Surrogate-model predictions

Calculations on an Al3Sc (111)/GeO2 (110) (rutile type) stack with surrogate r²SCAN+rVV10 (remark: this method failed a lab check: a work of adhesion's change between two substrates) yield a work of separation of 1.8 J/m².
With surrogate r²SCAN+rVV10, we obtain for K2HgO2 (001) [I4/mmm] covered by ThGe (100) [Fm-3m] (remark: this method failed a lab check: work of separation) a work of separation of 0.42 J/m².